Learned estimates of DFT results.

1L GaS/Hf(0001); ML-r2SCAN+rVV10 with HSE06 band edges (remark: this method failed a lab check); n-type Schottky barrier height: 1.67 eV
monolayer PbI2 on TiSe2; ML-r2SCAN+rVV10 with HSE06 band edges (remark: this method failed a lab check); n-type Schottky barrier height: 1.26 eV
1L antimonene/Co(10-10); ML-r2SCAN+rVV10 with HSE06 band edges (remark: this method failed a lab check); n-type Schottky barrier height: 0.90 eV
1L TiS3/Nb2CS2; ML-r2SCAN+rVV10 with HSE06 band edges (remark: this method failed a lab check); n-type Schottky barrier height: 0.84 eV
1L GaS/HfN(100); ML-r2SCAN+rVV10 with HSE06 band edges (remark: this method failed a lab check); n-type Schottky barrier height: 0.57 eV
1L HfSe2/NbS2; ML-r2SCAN+rVV10 with HSE06 band edges (remark: this method failed a lab check); n-type Schottky barrier height: 1.19 eV
1L WSi2N4/TaC(100); ML-r2SCAN+rVV10 with HSE06 band edges (remark: this method failed a lab check); n-type Schottky barrier height: 0.39 eV
monolayer InSe on Ru(0001); ML-r2SCAN+rVV10 with HSE06 band edges (remark: this method failed a lab check); n-type Schottky barrier height: 0.46 eV
1L SnSe/Nb2CS2; ML-r2SCAN+rVV10 with HSE06 band edges (remark: this method failed a lab check); n-type Schottky barrier height: 1.57 eV
1L PtSe2/Pd(111); ML-r2SCAN+rVV10 with HSE06 band edges (remark: this method failed a lab check); n-type Schottky barrier height: 1.15 eV
1L InSe/TaSe2; ML-r2SCAN+rVV10 with HSE06 band edges (remark: this method failed a lab check); n-type Schottky barrier height: 1.41 eV
1L arsenene/Pd(110); ML-r2SCAN+rVV10 with HSE06 band edges (remark: this method failed a lab check); n-type Schottky barrier height: 0.98 eV